Machine-learning estimates, not calculations

ML-predicted r2SCAN+rVV10 gives PbTi3O7(001) with a Na2O(111) overlayer a work of interfacial separation of 2 J/m².

ML-predicted r2SCAN+rVV10 predicts that Pm-3m LaPd3(100) on Pa-3 MgSe2(100) (remark: this method failed a lab check: work of separation) has a work of interfacial separation of 2.3 J/m².

ML-predicted r2SCAN+rVV10 predicts that SrNbO3(010) with a V3Sn(100) overlayer has a work of interfacial separation of 2.7 J/m².

ML-predicted r2SCAN+rVV10 gives Pd2Si(11-21) with an YPt2(111) overlayer a work of interfacial separation of 3 J/m².

ML-predicted r2SCAN+rVV10 gives BaCl2(001) with a Sr2NI(11-20) overlayer a work of interfacial separation of 0.6 J/m².

ML-predicted r2SCAN+rVV10 gives NaLuS2(10-14) with a Fe(100) overlayer (remark: this method failed a lab check: work of separation) a work of interfacial separation of 1.4 J/m².

ML-predicted r2SCAN+rVV10 predicts that Pm-3m CuAu3(111) on P3112 V6C5(0001) has a work of interfacial separation of 3.4 J/m².

ML-predicted r2SCAN+rVV10 predicts that Bi2Te2Se(0001) with a cubic GeTe(111) overlayer has a work of interfacial separation of 0.4 J/m².